A fitted model's guesses (not first-principles results):

Cr₃Ga/AlGaAs₂(110) contact by ML-r²SCAN => specific interfacial energy 1.71 J/m²
Ba/CdSe(101̄0) contact by ML-r²SCAN => specific interfacial energy -4.21 J/m²
TiCr₂/InAlAs₂(110) contact by ML-r²SCAN => specific interfacial energy 0.54 J/m²
ZrNi₂Si₂/O-terminated diamond(110) contact by ML-r²SCAN => specific interfacial energy -2.55 J/m²
EuSi₂/Si(111) contact by ML-r²SCAN => specific interfacial energy 0.70 J/m²
PtZn/Si(100) contact by ML-r²SCAN => specific interfacial energy 0.18 J/m²
V/F-terminated diamond(100) contact by ML-r²SCAN => specific interfacial energy -1.46 J/m²
IrSn on ZnSe(001) by ML-r²SCAN => specific interfacial energy 0.95 J/m²